Learned estimates of DFT results.

Hg3As2Br2 (space group P-1, triclinic) was studied in ML-r2SCAN and r2SCAN+rVV10, where its low-frequency dielectric constant equals 17.